Q: What does ML-r2SCAN+rVV10 give for bilayer NbTe2 (remark: this method failed a lab check)?
A: The W_sep is 0.45 J/m2.

Task: estimate the ML-r2SCAN result for LiRb2AsO4 (Cmc21).
Answer: incompressibility 37 GPa

Q: What does ML-r2SCAN give for V_Cu[0] in CdCuZr (R3) (Cu-rich)?
A: The formation enthalpy is 1.2 eV.

Task: estimate the ML-r2SCAN+rVV10 result for C12H10Br2CdN4S4 (P21212).
Answer: predicted band gap 2.7 eV

Q: What does an ML model of a dielectric-dependent hybrid with spin–orbit coupling give for the β-Ga2O3/β-(AlxGa1−x)2O3 (x = 0.625) interface, coherently strained to (001)-oriented β-Ga2O3 (remark: this method failed a lab check)?
A: The valence band offset (β-Ga2O3 relative to β-Al1.25Ga0.75O3) is 0.2 eV.

Q: What does ML-r2SCAN+rVV10 give for amorphous titanium hafnium tantalum oxide (Hf/(Ti+Hf+Ta) = 0.42, Ta/(Ti+Hf+Ta) = 0.03) (remark: a learned potential made the glass)?
A: The formation energy per atom (E_form) is -3.5 eV per atom.

Task: estimate the ML-r2SCAN with HSE06 band edges result for a MoIr3/c-BN(110) Schottky contact (remark: this method failed a lab check).
Answer: E_c − E_F at the interface 3.2 eV

Q: What does ML-r2SCAN give for amorphous Zr76Ba24 oxynitride with 24% N (remark: a learned potential made the glass)?
A: The static relative permittivity ε_r is 22.

Q: What does ML-HSE06 give for C8H9F8N4NiSb (P4/nmm)?
A: The predicted band gap is 3.6 eV.

Task: estimate the ML model of the study of a defect (r2SCAN, against HSE06's band edges, with one trapped carrier's self-interaction removed) result for K_Ba in TiBa3O5 (P4/ncc) (remark: further charges may be stable).
Answer: defect formation energy at mid-gap under the most favorable growth conditions -0.8 eV

Q: What does ML-PBEsol give for In4Ba9N (I4/m)?
A: The predicted band gap is 0.0 eV.

Task: estimate the ML-HSE06 with spin–orbit coupling result for the InxGa1−xAs (x = 0.1875)/Al0.75Ga0.25As0.0625Sb0.9375 interface, coherently strained to (001)-oriented GaAs (remark: this method failed a lab check).
Answer: valence band offset (In0.1875Ga0.8125As relative to Al0.75Ga0.25As0.0625Sb0.9375) -0.7 eV

Task: estimate the ML-r2SCAN result for the SiWB2 (1 0 2) surface (Amm2).
Answer: r2SCAN-calculated fluorine adsorption energy ΔE_F -1.4 eV

Q: What does ML-HSE06 give for N_O in SnI4O12 (P-1) (remark: further charges may be stable)?
A: The E(0/-1) - E_VBM is 1.8 eV.

Q: What does ML-HSE06 give for Sr2PtO4 (P-62m)?
A: The high-frequency dielectric constant ε_∞ is 4.5.

Task: estimate the ML-HSE06 on a learned potential's paths result for As hopping between interstitial positions in CaAs2Se4 (C2/c) (ion charge: 1, path: the easiest).
Answer: migration barrier 0.6 eV

Q: What does ML-r2SCAN give for PtMnO4 (Fdd2) (calculated at 300 K)?
A: The isotopically pure lattice thermal conductivity is 40 W m-1 K-1.

Q: What does ML-r2SCAN give for Zn6Cu2GePd26 (P-4m2) (remark: without LO-TO splitting)?
A: The highest-frequency Γ mode without LO–TO splitting is 232 cm-1.

Q: What does ML-r2SCAN+rVV10 give for a-S-Te-P-Ge (21 at.% Te, 17 at.% P and 15 at.% Ge, balance S) (remark: a learned potential made the glass)?
A: The Young's modulus E is 16 GPa.

Task: estimate the ML-r2SCAN result for an Y3Si5/CdZnTe2(001) Schottky contact.
Answer: interfacial energy -0.1 J/m2

Task: estimate the ML-r2SCAN result for Mn3Sb2 (C2/m) (remark: without LO-TO splitting).
Answer: highest-frequency Γ mode without LO–TO splitting 221 cm-1

Task: estimate the ML-r2SCAN result for In3Pd4Ti (P4/mmm).
Answer: ω_p 4.3 eV

Task: estimate the ML-HSE06+D3 result for SnTi3Ca2F18 (P-3).
Answer: predicted band gap 4.4 eV

Q: What does ML-r2SCAN+rVV10 with HSE06 band edges give for Cu(001) on BaO-ended BaSnO3(001) (cubic perovskite structure)?
A: The E_c − E_F at the interface is -0.3 eV.